Surrogate-model predictions (not simulated directly)

With ML-HSE06 + spin-orbit coupling, we obtain for the Ga₀.₂₅In₀.₇₅As–In₀.₈₇₅Ga₀.₁₂₅As₀.₆₂₅P₀.₃₇₅ heterointerface on InP(001) (remark: this method failed a lab check) a valence band offset (first layer relative to the second layer) of 0.16 eV.